These calculated values have been blurred a little, so none is exact.

The predicted metastable transition level above valence band (-1/-2) for Mg on Hf's site next to S on O's site in monoclinic HfO2 (P21/c), using approximate r2SCAN, is 1.8 eV.
The approximate HSE06 functional places the shift of the band offsets (Al0.25Ga0.75N less GaN) for interfacial N-site P in the Al0.25Ga0.75N/GaN(0001) heterostructure (2.85×10¹⁴ per cm²) at -0.2 eV.
Question: For Nb_{Mo}–P_{S} in 2H-molybdenum disulphide (No. 194), what is the lowest energy found relative to the nearest pair (charge -2, 3.98 Å apart) in approximate r2SCAN? Answer: about -0.62 eV.
Turning to P_{Si}–Si_{N} in beta-silicon nitride (No. 176) (remark: P_Si–Si_N(+2) can rearrange into a lower defect; the host may rearrange around P_Si–Si_N(+2); P_Si–Si_N can rearrange into a lower defect), the approximate HSE06 binding energy (positive if they attract) (P_Si(+1) + Si_N(+1) → P_Si–Si_N(+2)) amounts to about 0.36 eV.
